## In4GeAs2Se (space group #121)
ML-HSE06 hybrid DFT results
predicted bandgap: 0.43 eV

## β-In0.25Ga1.75O3/β-AlGaO3 interface on β-Al0.5In0.25Ga1.25O3(010)
an ML model of a dielectric-dependent hybrid with spin–orbit coupling results
remark: this method failed a lab check
conduction-band offset (β-AlGaO3 minus β-In0.25Ga1.75O3): 1.28 eV

## CsY2F7 (space group #65)
ML-r2SCAN meta-GGA results
effective mass of electrons: 0.67 m0

## Ca4C7 (010) (space group #14), from the bulk band edges
ML-r2SCAN meta-GGA results
VBM depth below vacuum: 3.48 eV